The numbers that follow are not calculations or measurements: all are machine-learned estimates of what the specified method would give. Some random noise has been added.

The value we adopt for the ML-predicted HSE06 neutral complex binding energy of 4H-SiC with one Au atom in an interstitial position sitting right next to Bi on the C sublattice is 1.91 eV.
What does ML-predicted HSE06 give for the binding energy (drop in energy from two distant neutral defects to one neutral pair) of the nearest-neighbour configuration of N substituting for Se and a single Au adatom in monolayer WSe2? 1.5 eV.
Result for a complex of Be on the Cd sublattice and an extra Cl atom between lattice sites at nearest-neighbour separation in CdTe, ML-predicted HSE06 level, binding energy (cost of moving the two defects far apart, all species neutral): 0.3 eV.
The ML-predicted HSE06 functional places the pair binding energy (neutral charge states, negative if unbound) for the Pd_i defect in the first coordination shell of interstitial Ti in HfSiO4 at 1.6 eV.
The predicted defect binding energy (pair and separate parts all uncharged, positive means bound) for the 1NN complex of Bi on the Hf sublattice with a single Fe interstitial in polar orthorhombic HfO2, using ML-predicted HSE06, is 1.8 eV.
Applied to one N atom in an interstitial position directly beside an extra F atom between lattice sites in zinc-blende AlAs, ML-predicted HSE06 gives the binding energy (energy released when two neutral defects form a neutral pair) as about 1.6 eV.
Applied to rutile GeO2 with the Br-on-O substitution sitting right next to the Cl-on-O substitution, ML-predicted HSE06 gives the binding energy (energy released when two neutral defects form a neutral pair) as about -0.4 eV.
Going by ML-predicted HSE06, the pair binding energy for zinc-blende ZnTe with As at a site normally held by Te sitting right next to the Ni_i defect (remark: all defects neutral) should be 1.7 eV.
